Approximate values: calculated results with some random noise added.

Next is Pd(111)/monolayer MoSe₂ (remark: this method failed a lab check: a barrier's change between two contacts, against spectra), where approximate r2SCAN+rVV10 with HSE06 band edges puts the electron barrier at about 0.9 eV.
Approximate DFT-r2SCAN | the silicon–vacancy pair moving on the niobium sublattice in bcc Nb (Im3̄m, #229) | activation energy of diffusion | about 3.4 eV
For the shift of the electron barrier for silicon contacted by amorphous Ti₀.₅₀Si₀.₅₀ (sample 14) with As in place of Si at site 1 of plane 2 (4 neighboring Si atoms), the approximate r2SCAN (VASP, relaxed) value is -0.06 eV.
For the segregation energy (from the interior of Si) for the Si/Si₀.₇₅Ge₀.₂₅(001) heterostructure with C replacing an interfacial Ge or Si atom (0.41×10¹⁴/cm²) (remark: the alloy is an ordered stand-in), the approximate DFT-r2SCAN value is 0.0 eV.
In approximate DFT-HSE06, the binding energy (positive if they attract) (between neutral defects) associated with the (S(As)–V(In)) defect complex in CuAu-I ordered In₀.₅Ga₀.₅As (P4̄m2, #115, alloy in an ordered configuration) (remark: v_In can rearrange into a lower defect) is about 1.6 eV.
The short answer is that the approximate DFT-r2SCAN transition level above valence band (0/-1) for the (Al(Zn)–V(Zn)) defect complex in wurtzite ZnO (P6₃mc, #186) is about 0.01 eV.
The metastable transition level below conduction band (+2/+1) for the (Ga(Zn)–V(O)) defect complex in wurtzite ZnO (P6₃mc, #186), according to approximate DFT-HSE06, is 1.80 eV.
For the (C(O)–Sr(Hf)) defect complex in monoclinic ordered Hf₀.₅Zr₀.₅O₂ (Pc, #7, alloy in an ordered configuration), the binding energy (positive if they attract) (C_O(+2) + Sr_Hf(-2) → C_O–Sr_Hf(0)) at the approximate DFT-r2SCAN level of theory is about 1.75 eV.
At the approximate HSE06 with spin–orbit coupling level, the electron barrier from the first layer into the second for InAs/In₀.₉₃₇₅Ga₀.₀₆₂₅P grown on InP(001) is 0.25 eV.
Entry for the Te-on-As or Te-on-P substitutional defect at the interface of In₀.₅Ga₀.₅As on (001) InP (1.43×10¹⁴/cm²): approximate DFT-HSE06 segregation energy (from the interior of InP) = about -0.12 eV.
The predicted electron barrier from the first layer into the second for InP/InAs₀.₅P₀.₅ grown on InP(110), using approximate HSE06 with spin–orbit coupling, is 0.04 eV.
Checked the approximate r2SCAN+rVV10 with HSE06 band edges conduction offset (film less substrate) for Fm3̄m PbS(111) on a R3m MoS₂(0001) substrate and got 0.3 eV.
The electron barrier from the lower sheet into the upper obtained with approximate r2SCAN+rVV10 with HSE06 band edges for the 2D heterostructure Mo₀.₂₅W₀.₇₅S₂/HfSe₂ is about 0.62 eV.
The approximate DFT-r2SCAN number for the segregation energy (from the interior of Si0.75Ge0.25) of substitutional In on Ge or Si sites at the Si₀.₇₅Ge₀.₂₅/Si(001) interface (1.69×10¹⁴/cm²) (remark: the alloy is an ordered stand-in) is about 0.1 eV.
Our approximate r2SCAN+rVV10 with HSE06 band edges estimate of the electron barrier from the lower sheet into the upper for BiTeBr on PtSe2 is about -1.17 eV.
Within the approximate DFT-HSE06 approximation, the binding energy (positive if they attract) (between neutral defects) for the (N(Se)–Hᵢ) defect complex in zinc-blende ZnSe takes the value 4.6 eV.
If approximate DFT-r2SCAN is used for Be on Ga's site next to O on N's site in wurtzite GaN (P63mc), the resulting lowest energy found relative to the nearest pair (charge 0, 4.54 Å apart) is 0.34 eV.
Turning to Sb for Ge in plane 3 (site 4, with 4 Si as neighbours) at a contact of amorphous Ni0.50(Si,Ge)0.50 on Si0.5Ge0.5, sample 2, the approximate r2SCAN (VASP, unrelaxed) shift of the electron barrier amounts to about -0.71 eV.
